Surrogate-model predictions

ML-HSE06 run on fluorite CaF2, Cu_i interstitial beside Se in place of one F atom (remark: shallow levels aren't counted) finished: +5/+4 transition level relative to the CBM (downward) = 8.53 eV
surrogate HSE06 run on bixbyite In2O3, nearest-neighbor pair of a Co atom at an interstitial site and Hf substituting for In (remark: shallow levels aren't counted) finished: energy of the +3/+2 transition below the conduction band bottom = 1.05 eV
estimated HSE06 run on CuAu-type InGaAs2, Sc on the In sublattice in the first coordination shell of substitutional Re on the In site, an ordered alloy (remark: shallow levels aren't counted) finished: +1/0 level below the conduction band minimum = 0.08 eV
ML-predicted HSE06 run on C-type Y2O3, nearest-neighbor pair of interstitial N and Zn in place of one Y atom (remark: shallow levels aren't counted) finished: charge transition level (+3/+2) below the conduction band minimum = 5.39 eV
estimated HSE06 run on wurtzite ZnO [P63mc], Ca_Zn-S_O pair (remark: shallow levels aren't counted) finished: E_C − ε(+3/+2) = 2.47 eV
estimated HSE06 run on HfZrO4 [Pc], Hf substituting for O with one Re atom in place of a host Hf atom as its nearest neighbour, an ordered alloy (remark: shallow levels aren't counted) finished: transition level below conduction band (-3/-4) = 0.14 eV
ML-predicted HSE06 run on monoclinic ZrO2, nearest-neighbor pair of Re at a Zr site and In substituting for Zr (remark: shallow levels aren't counted) finished: charge transition level (-2/-3) below the conduction band minimum = 0.2 eV
ML-HSE06 run on cubic GaAs, complex of Sr substituting for Ga and Y replacing a Ga atom (remark: shallow levels aren't counted) finished: transition level below conduction band (0/-1) = 1.19 eV
estimated HSE06 run on tetragonal SrTiO3, C_O-Na_Sr complex (remark: shallow levels aren't counted) finished: charge transition level (-1/-2) below the conduction band minimum = 0.59 eV
surrogate HSE06 run on crystalline InGaZnO4, with Ga and Zn ordered in rows, In on O's site next to interstitial Be (remark: shallow levels aren't counted) finished: +5/+3 thermodynamic level below the CBM = 1.75 eV
ML-estimated HSE06 run on zinc-blende CdTe [F-43m], sodium substituting for cadmium next to a chromium interstitial (remark: shallow levels aren't counted) finished: CBM-referenced depth of ε(+1/0) = 0.8 eV
ML-estimated HSE06 run on alpha-quartz SiO2 [P3221], Na occupying one Si site adjacent to a single Cu interstitial (remark: shallow levels aren't counted) finished: +2/+1 level below the conduction band minimum = 7.59 eV
surrogate HSE06 run on monoclinic Ga2O3, Co_i defect in the first coordination shell of an interstitial O atom (remark: shallow levels aren't counted) finished: transition level below conduction band (+1/0) = 1.79 eV
ML-predicted HSE06 run on orthorhombic Si2N2O, nearest-neighbor pair of an extra, interstitial C atom and Be on the Si site (remark: shallow levels aren't counted) finished: -1/-2 thermodynamic level below the CBM = 2.04 eV
ML-estimated HSE06 run on sapphire (Al2O3), complex of a Ga atom occupying an Al site and Li on the Al site (remark: shallow levels aren't counted) finished: depth of the +1/0 level below the CBM = 7.35 eV
ML-HSE06 run on diamond-cubic Ge [Fd-3m], nearest-neighbor pair of P on the Ge site and Ag at a Ge site (remark: shallow levels aren't counted) finished: transition level below conduction band (0/-1) = 0.41 eV
estimated HSE06 run on bulk 2H-MoS2, Se-on-S substitution and the S-on-Mo substitution on neighbouring sites (remark: shallow levels aren't counted) finished: -1/-2 level below the conduction band minimum = 0.07 eV
estimated HSE06 run on C [Fd-3m], nearest-neighbor pair of a vacant C site and Ge at a C site (remark: shallow levels aren't counted) finished: transition level below conduction band (0/-1) = 3.45 eV
estimated HSE06 run on zircon (ZrSiO4), nearest-neighbor pair of a vacancy on the zirconium site and cadmium at a silicon site (remark: shallow levels aren't counted) finished: transition level below conduction band (+2/+1) = 6.22 eV
ML-estimated HSE06 run on tungstenite (WS2) [P63/mmc], Sc_W substitution next to an O atom at an interstitial site (remark: shallow levels aren't counted) finished: transition level below conduction band (-1/-2) = 0.7 eV
estimated HSE06 run on wurtzite GaN [P63mc], substitutional Sn on the Ga site with one Zr atom in place of a host Ga atom as its nearest neighbour (remark: shallow levels aren't counted) finished: +1/0 level below the conduction band minimum = 0.04 eV
estimated HSE06 run on bixbyite Sc2O3, Si_O substitutional defect adjacent to Nb occupying one Sc site (remark: shallow levels aren't counted) finished: +1/0 thermodynamic level below the CBM = 2.55 eV
ML-HSE06 run on rutile (TiO2), selenium on the oxygen site next to tantalum on the titanium site (remark: shallow levels aren't counted) finished: energy of the +5/+3 transition below the conduction band bottom = 2.6 eV
surrogate HSE06 run on rhombohedral LaAlO3 [R-3c], substitutional Nb on the Al sublattice paired with Si substituting for Al (remark: shallow levels aren't counted) finished: energy of the +3/+2 transition below the conduction band bottom = 1.68 eV